Calculated results with some random noise added

crystal, space group, system, functional, remark, result
monoclinic HfO2, P21/c, yttrium on the hafnium site paired with a fluorine interstitial, approximate HSE06, Y_Hf–F_i can rearrange into a lower defect; F_i can rearrange into a lower defect, binding energy (positive if they attract) (Y_Hf(-1) + F_i(-1) → Y_Hf–F_i(-2)) 0.72 eV
wurtzite AlN, -, nearest-neighbour configuration of the H_i defect and a single N vacancy, approximate HSE06, -, energy released by the reaction v_N(0) + H_i(-1) → v_N–H_i(-1) 0.74 eV
HfZrO4, Pc, "magnesium replacing a hafnium atom beside aluminum replacing a hafnium atom, an ordered alloy", approximate HSE06, -, defect-pair binding energy for Al_Hf(-1) + Mg_Hf(-2) → Al_Hf–Mg_Hf(-3) 0.09 eV
h-BN, -, B_N-C_N pair, approximate HSE06, -, pair binding energy at total charge -2 -1.18 eV
A-La2O3, -, complex of hafnium at a lanthanum site and substitutional strontium on the lanthanum sublattice, approximate HSE06, a level of Hf_La(0) may be missing, binding energy (positive if they attract) (between neutral defects) 4.32 eV
wurtzite GaN, P63mc, As_N-Li_Ga pair, approximate HSE06, As_N–Li_Ga can rearrange into a lower defect, binding energy when E_F lies at the conduction band's bottom 0.5 eV
bixbyite In2O3, -, Ge-on-In substitution paired with substitutional Ga on the In site at nearest-neighbour distance, approximate HSE06, -, binding energy with the Fermi level at the host's own trapped hole's level -0.14 eV
3C-SiC, -, nearest-neighbour configuration of the H_i defect and one B atom in place of a host C atom, approximate HSE06, -, binding energy with the Fermi level at the valence band's top 1.04 eV
β-Ga2O3, -, Sn replacing a Ga atom beside substitutional Ca on the Ga sublattice, approximate HSE06, -, binding energy of the complex formed via Ca_Ga(0) + Sn_Ga(+1) → Ca_Ga–Sn_Ga(+1) 0.07 eV
alpha-Al2O3, R-3c, Ga on Al's site next to Zn on Al's site, approximate HSE06, -, binding energy (attraction positive) for Ga_Al(0) + Zn_Al(0) → Ga_Al–Zn_Al(0) 0.08 eV
diamond cubic Si, Fd-3m, complex of an Al atom occupying a Si site and substitutional N on the Si sublattice, approximate HSE06, -, energy released by the reaction Al_Si(-1) + N_Si(+1) → Al_Si–N_Si(0) 1.33 eV
cubic ZnTe, -, N_Te-V_Te pair, approximate HSE06, N_Te–v_Te can rearrange into a lower defect; v_Te can rearrange into a lower defect, binding energy (positive if they attract) (N_Te(-1) + v_Te(+2) → N_Te–v_Te(+1)) 0.85 eV
low quartz (SiO2), -, Mg at a site normally held by Si with F at an interstitial site as its nearest neighbour, approximate HSE06, Mg_Si–F_i(-3) may not be converged; Mg_Si–F_i can rearrange into a lower defect; F_i can rearrange into a lower defect, binding energy (positive if they attract) (Mg_Si(-2) + F_i(-1) → Mg_Si–F_i(-3)) -1.53 eV
CuAu-I ordered InGaAs2, -, "S substituting for As immediately neighbouring a single Ga vacancy, an ordered alloy", approximate HSE06, S_As–v_Ga(0) may not be converged; v_Ga can rearrange into a lower defect, "binding energy, neutral complex from neutral partners 1.55 eV"
monoclinic ZrO2, P21/c, Sr_Zr-Y_Zr pair, approximate HSE06, the host may rearrange around Sr_Zr–Y_Zr(0); the host may rearrange around Sr_Zr(0), binding energy (positive if they attract) (Sr_Zr(0) + Y_Zr(0) → Sr_Zr–Y_Zr(0)) 0.73 eV
InGaZnO4, P2/m, "complex of Mg substituting for Zn and the Sn_In substitutional defect at nearest-neighbour separation, an ordered alloy", approximate HSE06, -, binding energy (positive if they attract) (Mg_Zn(0) + Sn_In(+1) → Mg_Zn–Sn_In(+1)) -0.16 eV
zinc-blende SiGe, F-43m, "P on Si's site next to a vacancy of Ge, an ordered alloy", approximate HSE06, P_Si–v_Ge(0) can rearrange into a lower defect; P_Si(+1) can rearrange into a lower defect; v_Ge(-1) can rearrange into a lower defect, binding energy (attraction positive) for P_Si(+1) + v_Ge(-1) → P_Si–v_Ge(0) 1.09 eV